Properties predicted by machine learning for possibly hypothetical materials (not first-principles results).

ML-r2SCAN + SOC gives AgAlTe₂ (P2₁/m) a conduction spin splitting of 0.0 meV. ML-r²SCAN predicts that Ir₂TaTi₅ (P-4m2) has a highest plasma frequency of 3.11 eV.